Machine-learning estimates, not calculations

crystal & space group & case & functional & remark & result \\
\hline
bixbyite In2O3 & - & complex of a Hf_In substitution and substitutional La on the In sublattice & estimated HSE06 & - & stabilization energy of the pair in Hf_In(+1) + La_In(0) → Hf_In–La_In(+1) 0.12 eV \\
m-HfO$_2$ & - & vanadium in an interstitial position neighboring substitutional W on the Hf site & ML-estimated hybrid DFT (HSE06) & - & pairing energy for $\mathrm{W_{Hf}}$[0] + $\mathrm{vanadium_{i}}$[0] ⇌ ($\mathrm{W_{Hf}}$-$\mathrm{vanadium_{i}}$)[0] (isolated defects minus complex) 0.76 eV \\
wurtzite GaN & - & Mg_Ga-Y_Ga complex & surrogate HSE06 & - & defect-pair binding energy for Mg_Ga(-1) + Y_Ga(0) → Mg_Ga–Y_Ga(-1) 0.01 eV \\
beta-Ga2O3 & C2/m & As_Ga substitution paired with a nitrogen atom at an interstitial site & ML-estimated HSE06 & - & binding energy (positive if they attract) (Fermi level at the conduction band's bottom) 0.61 eV \\
ZnS & F-43m & 0 state of diffusing Pt interstitials, zinc-blende & ML-r2SCAN & - & migration barrier 0.83 eV \\
Cu2O & Pn-3m & Si_Cu substitution paired with a Cu vacancy & ML-predicted HSE06 & - & binding energy when E_F lies at mid-gap 0.88 eV \\
silicon & - & Mn interstitial beside an As atom occupying a Si site & ML-HSE06 & - & energy lowering upon pairing, As_Si(+1) + Mn_i(+1) → As_Si–Mn_i(+2) -0.3 eV \\
α-quartz SiO2 & - & complex of As substituting for Si and one K atom in an interstitial position at nearest-neighbour separation & ML-predicted HSE06 & shallow levels aren't counted & E(+2/+1) − E_VBM 2.9 eV \\
zinc-blende GaSb & F-43m & nearest-neighbor pair of an extra, interstitial sodium atom and a zirconium atom occupying a gallium site & surrogate HSE06 & shallow levels aren't counted & transition level for +2/0 relative to the VBM 0.62 eV \\
cubic BN & - & vacancy of N next to interstitial F & surrogate HSE06 & - & binding energy (positive if they attract) (v_N(+1) + F_i(+1) → v_N–F_i(+2)) 4.24 eV \\
crystalline InGaZnO4, with Ga and Zn ordered in rows & - & N substituting for O beside B substituting for In & surrogate HSE06 & shallow levels aren't counted & ε(+5/+4) − E_V 0.57 eV \\
2H-MoS2 & - & Ta-on-Mo substitution adjacent to Zn on the Mo sublattice & ML-estimated HSE06 & - & binding energy of the neutral pair 0.33 eV \\
alpha-Ge & - & nearest-neighbor pair of a N interstitial and P on the Ge site & estimated HSE06 & - & neutral-state association energy 1.12 eV \\
α-Al2O3 & - & Nb replacing an Al atom beside In on the Al site & ML-HSE06 & - & binding energy (positive if they attract) (In_Al(0) + Nb_Al(-1) → In_Al–Nb_Al(-1)) 0.46 eV \\
tetragonal SrTiO3 & - & substitutional Cd on the Ti site as a nearest neighbour of a single Mn interstitial & estimated HSE06 & - & binding energy (positive if they attract) (Cd_Ti(-2) + Mn_i(0) → Cd_Ti–Mn_i(-2)) 0.2 eV \\
3C-SiC & F$\bar{4}$3m, No. 216 & vacancy-mediated vanadium diffusion on the C sublattice, singly negative & ML-estimated DFT-HSE06 & - & migration barrier 4.72 eV \\
YF3 & - & interstitial W atom with charge +6, orthorhombic & ML-estimated r2SCAN & - & migration barrier 2.64 eV \\
fluorite CaF2 & - & Mo-on-Ca substitution with N occupying one F site as its nearest neighbour & surrogate HSE06 & shallow levels aren't counted & +3/+2 thermodynamic level (from VBM) 1.72 eV \\
wurtzite ZnO & P63mc & interstitial Cu next to interstitial vanadium (V, which isn't a vacancy) & surrogate DFT-HSE06 & - & pairing energy (> 0 is attractive) for Cu$_\text{i}^{+1}$ + vanadium$_\text{i}^{+1}$ + e⁻ → (Cu$_\text{i}$–vanadium$_\text{i}$)$^{+1}$ 0.07 eV \\
Si2N2O & Cmc21 & F in place of one O atom paired with I substituting for N & estimated HSE06 & - & fixed-charge binding energy (q = +3) -0.83 eV \\
Sc2O3 & Ia-3 & Fe migration by the vacancy mechanism, bixbyite, on Sc's site, paired with a vacancy of Sc, charge -4 & ML-predicted r2SCAN & - & long-range migration barrier 2.31 eV \\
zinc-blende GaAs & - & nearest-neighbour configuration of the W-on-Ga substitution and a single La atom replacing Ga & ML-predicted HSE06 & - & E_B (neutral) 0.17 eV \\
β-Si3N4 & - & Ge substituting for Si adjacent to Ca occupying one Si site & ML-HSE06 & - & binding energy associated with Ca_Si(-2) + Ge_Si(-2) → Ca_Si–Ge_Si(-4) -1.33 eV \\
HfSiO4 & I41/amd & aluminum on the hafnium site next to a missing silicon atom & ML-predicted HSE06 & shallow levels aren't counted & 0/-1 ionization level above the VBM 1.31 eV \\